These calculated values have been blurred a little, so none is exact.

Note that the approximate r²SCAN+rVV10 with HSE06 band edges electron barrier from the lower sheet into the upper for the 2D heterostructure MgBr2/MoTe2 is 1.6 eV.
The electron barrier from the lower sheet into the upper that approximate r²SCAN+rVV10 with HSE06 band edges assigns to PtSTe on GaSe is -0.5 eV.
For the 2D heterostructure BiBrTe/In2Se3-tet, approximate r²SCAN+rVV10 with HSE06 band edges gives the electron barrier from the lower sheet into the upper as -0.36 eV.
As for Mo0.75W0.25Te2 on PtTeS (remark: unreliable, as it has next to no gap), the electron barrier from the lower sheet into the upper with approximate r²SCAN+rVV10 with HSE06 band edges comes out at about 1.3 eV.
For the 2D heterostructure WTeS/MoSSe, approximate r²SCAN+rVV10 with HSE06 band edges gives the electron barrier from the lower sheet into the upper as -0.88 eV.
The approximate r²SCAN+rVV10 with HSE06 band edges electron barrier from the lower sheet into the upper for the 2D heterostructure BiBrTe/MgAl2Se4 is -0.83 eV.
Checked the approximate r²SCAN+rVV10 with HSE06 band edges electron barrier from the lower sheet into the upper for the 2D heterostructure HfS3/Bi2Te2S and got 0.2 eV.
If approximate r²SCAN+rVV10 with HSE06 band edges is used for the 2D heterostructure MoTeS/ZrSe2, the resulting electron barrier from the lower sheet into the upper is about 0.30 eV.
Approximate r²SCAN+rVV10 with HSE06 band edges puts the electron barrier from the lower sheet into the upper for the 2D heterostructure LaOBr/phosphorene at 1.42 eV.
Applied to the 2D heterostructure BiOBr/In2Se3-oct, approximate r²SCAN+rVV10 with HSE06 band edges gives the electron barrier from the lower sheet into the upper as 0.93 eV.
Next is the 2D heterostructure MoSTe/WSSe, where approximate r²SCAN+rVV10 with HSE06 band edges puts the electron barrier from the lower sheet into the upper at 0.43 eV.
Note that the approximate r²SCAN+rVV10 with HSE06 band edges electron barrier from the lower sheet into the upper for the 2D heterostructure PtTe2/MoSe2 is about -0.4 eV.
When the 2D heterostructure PbFI/MoSSe is treated with approximate r²SCAN+rVV10 with HSE06 band edges, the electron barrier from the lower sheet into the upper is about -0.6 eV.
With exchange and correlation described by approximate r²SCAN+rVV10 with HSE06 band edges, the electron barrier from the lower sheet into the upper for MoSi2N4 on ZrSeS is 1.2 eV.
According to approximate r²SCAN+rVV10 with HSE06 band edges, the electron barrier from the lower sheet into the upper for the 2D heterostructure WSi2N4/TiNBr (remark: unreliable, as it has next to no gap) equals about 2.3 eV.
We report the approximate r²SCAN+rVV10 with HSE06 band edges electron barrier from the lower sheet into the upper for the 2D heterostructure SnSe2/BiTeCl as about 1.02 eV.
The entry for the 2D heterostructure MoS2/PbI2 records the approximate r²SCAN+rVV10 with HSE06 band edges electron barrier from the lower sheet into the upper as about -0.21 eV.
For the 2D heterostructure SnSe2/ZrNCl, approximate r²SCAN+rVV10 with HSE06 band edges gives the electron barrier from the lower sheet into the upper as about -0.80 eV.
